Properties predicted by machine learning for real and hypothetical materials (not first-principles results)

We ran ML-HSE06 with spin–orbit coupling on an Al0.5In0.5P/In0.5Al0.5As0.875Sb0.125 heterostructure, coherently strained to (001)-oriented In0.125Al0.875As (remark: this method failed a lab check) and found that its valence band lineup (In0.5Al0.5P measured from In0.5Al0.5As0.875Sb0.125) is -0.82 eV.

We ran ML-DFT-HSE06 on CaTiMoO6(0001) surface (P312) (from the bulk band edges) and found that its ionization potential (IP) is 6.60 eV.

We ran ML-DFT-r2SCAN on PbBi6Se4 (R-3m) and found that its K_0 is 30.9 GPa.

We ran ML-DFT-r2SCAN on the hafnium silicate–Zr3Hf interface (remark: a learned potential made the glass; this method failed a lab check) and found that its effective workfunction Φ_eff is 3.92 eV.

We ran an ML model of the study of adsorption in HSE06+D4 (starting from r2SCAN's structures) on the (10-10) surface of In2OsP (P63/mmc) and found that its HSE06-D4 adsorption energy of CH3 is 0.35 eV.

We ran ML-DFT-r2SCAN on Sr2Hg2ZrS5 (C2/m) (remark: without LO-TO splitting) and found that its highest optical phonon frequency at Γ is 337 1/cm.

We ran ML-r2SCAN+rVV10 on CdC10N2H8I2 (Cmmm) and found that its estimated band-gap energy is 1.91 eV.

When the hafnium oxide–crystalline AgZr interface, with 2 O/nm² at the interface is calculated with ML-DFT-r2SCAN (remark: a learned potential made the glass; this method failed a lab check), the effective workfunction Φ_eff is 3.63 eV.